interface between nickel(001) and zirconium carbide (110); ML-r2SCAN+rVV10 (remark: this method failed a lab check); work of adhesion (at most twice the metal's surface energy) 4.40 J/m²
interface between zinc(0001) and palladium monosilicide (011); ML-r2SCAN+rVV10 (remark: this method failed a lab check); work of adhesion (at most twice the metal's surface energy) 1.13 J/m²
CuPd(110) on LiF(110) (rock salt structure); ML-r2SCAN+rVV10 (remark: this method failed a lab check); work of adhesion (at most twice the metal's surface energy) 0.63 J/m²
interface between rhodium(001) and Al$_{2}$SiO$_{5}$(101); ML-r2SCAN+rVV10 (remark: this method failed a lab check); work of adhesion (at most twice the metal's surface energy) 1.12 J/m²
interface between bismuth(0001) and Hf-terminated strontium hafnate (101); ML-r2SCAN+rVV10 (remark: this method failed a lab check); work of adhesion (at most twice the metal's surface energy) 0.440 J/m²
interface between osmium(0001) and TiO2-terminated barium titanate (001); ML-r2SCAN+rVV10 (remark: this method failed a lab check); work of adhesion (at most twice the metal's surface energy) 2.03 J/m²
In(101) on LaScO3(001) (orthorhombic perovskite structure); ML-r2SCAN+rVV10 (remark: this method failed a lab check); work of adhesion (at most twice the metal's surface energy) 0.77 J/m²
interface between tin(100) and hafnium carbide (110); ML-r2SCAN+rVV10 (remark: this method failed a lab check); work of adhesion (at most twice the metal's surface energy) 1.19 J/m²
interface between strontium(001) and titanium monosilicide (110); ML-r2SCAN+rVV10 (remark: this method failed a lab check); work of adhesion (at most twice the metal's surface energy) 0.84 J/m²
interface between vanadium(110) and strontium molybdate (001); ML-r2SCAN+rVV10 (remark: this method failed a lab check); work of adhesion (at most twice the metal's surface energy) 2.18 J/m²
interface between nickel(001) and molybdenum disilicide (110); ML-r2SCAN+rVV10 (remark: this method failed a lab check); work of adhesion (at most twice the metal's surface energy) 4.76 J/m²
interface between platinum(001) and hafnium nitride (001); ML-r2SCAN+rVV10 (remark: this method failed a lab check); work of adhesion (at most twice the metal's surface energy) 4.59 J/m²
interface between copper(111) and zinc metatitanate (0001); ML-r2SCAN+rVV10 (remark: this method failed a lab check); work of adhesion (at most twice the metal's surface energy) 1.08 J/m²
interface between strontium(001) and tantalum hemicarbide (01$\bar{1}$2); ML-r2SCAN+rVV10 (remark: this method failed a lab check); work of adhesion (at most twice the metal's surface energy) 0.83 J/m²
interface between scandium(0001) and strontium orthotitanate (001); ML-r2SCAN+rVV10 (remark: this method failed a lab check); work of adhesion (at most twice the metal's surface energy) 1.75 J/m²
Pt3Sn(111) on ZrO2-ended BaZrO3(001) (cubic perovskite structure); ML-r2SCAN+rVV10 (remark: this method failed a lab check); work of adhesion (at most twice the metal's surface energy) 1.20 J/m²
interface between titanium nitride (001) and β-silicon nitride-type silicon nitride (0001); ML-r2SCAN+rVV10 (remark: this method failed a lab check); work of adhesion (at most twice the metal's surface energy) 1.75 J/m²
interface between ruthenium(0001) and TaN-terminated ditantalum nitride (11$\bar{2}$1); ML-r2SCAN+rVV10 (remark: this method failed a lab check); work of adhesion (at most twice the metal's surface energy) 4.94 J/m²
interface between lanthanum(111) and hafnium carbide (110); ML-r2SCAN+rVV10 (remark: this method failed a lab check); work of adhesion (at most twice the metal's surface energy) 1.67 J/m²
interface between platinum(111) and yttrium monosilicide (010); ML-r2SCAN+rVV10 (remark: this method failed a lab check); work of adhesion (at most twice the metal's surface energy) 3.80 J/m²
Sb(0001) on SrHfO3(001) (orthorhombic perovskite structure); ML-r2SCAN+rVV10 (remark: this method failed a lab check); work of adhesion (at most twice the metal's surface energy) 0.427 J/m²
interface between ruthenium aluminide (110) and calcium carbonate (10$\bar{1}$4); ML-r2SCAN+rVV10 (remark: this method failed a lab check); work of adhesion (at most twice the metal's surface energy) 0.70 J/m²
interface between zirconium(0001) and yttrium monosilicide (111); ML-r2SCAN+rVV10 (remark: this method failed a lab check); work of adhesion (at most twice the metal's surface energy) 3.01 J/m²
interface between gold(001) and lanthanum scandate (001); ML-r2SCAN+rVV10 (remark: this method failed a lab check); work of adhesion (at most twice the metal's surface energy) 1.01 J/m²
interface between cobalt(0001) and cadmium fluoride (111); ML-r2SCAN+rVV10 (remark: this method failed a lab check); work of adhesion (at most twice the metal's surface energy) 0.87 J/m²
interface between AgMg(110) and molybdenum monoboride (112); ML-r2SCAN+rVV10 (remark: this method failed a lab check); work of adhesion (at most twice the metal's surface energy) 2.19 J/m²
CuAu(101) on VC(001) (rock salt structure); ML-r2SCAN+rVV10 (remark: this method failed a lab check); work of adhesion (at most twice the metal's surface energy) 2.04 J/m²
Pb(001) on V-ended SrVO3(001) (cubic perovskite structure); ML-r2SCAN+rVV10 (remark: this method failed a lab check); work of adhesion (at most twice the metal's surface energy) 0.63 J/m²
interface between osmium(0001) and Nb-terminated niobium diboride (0001); ML-r2SCAN+rVV10 (remark: this method failed a lab check); work of adhesion (at most twice the metal's surface energy) 6.3 J/m²
interface between iron(110) and zinc blende-type boron nitride (110); ML-r2SCAN+rVV10 (remark: this method failed a lab check); work of adhesion (at most twice the metal's surface energy) 2.43 J/m²
interface between CuPd(110) and Si-terminated titanium silicon carbide (0001); ML-r2SCAN+rVV10 (remark: this method failed a lab check); work of adhesion (at most twice the metal's surface energy) 3.84 J/m²
interface between scandium trialuminide (111) and Co-terminated cobalt monosilicide (111); ML-r2SCAN+rVV10 (remark: this method failed a lab check); work of adhesion (at most twice the metal's surface energy) 2.88 J/m²